Output of a DFT surrogate

crystal  symmetry  functional  elastic constant C66 [GPa]
CaSrAsP  C2221  ML-r2SCAN+rVV10  30.1
HgY4Te3  Pmn21  ML-r2SCAN+rVV10  33.7
AlAgSSe  I212121  ML-r2SCAN+rVV10 and r2SCAN  25.9
SrAl2Te4 (strontium aluminum telluride)  Pnma  ML-r2SCAN+rVV10  17.4
MnFeC  C2/m  ML-r²SCAN  110.3
Zr2Si (zirconium silicide)  Pnma  ML-r²SCAN  89.7
intermetallic In4Ru3Rh  I4/mmm  ML-r²SCAN  77.4
Zr9O17  P-1  ML-r2SCAN+U  92.9
Au3RuSnAl4Zr3La2  P-4m2  ML-r²SCAN  54.2
Sr10Tl17Cu3O3 (strontium thallium copper oxide)  C2/m  ML-r2SCAN+U  20.1
Ca6Te5O  C2/m  ML-r2SCAN+rVV10  27.4
intermetallic Cu2MoMn3  C2/m  ML-r²SCAN  81.5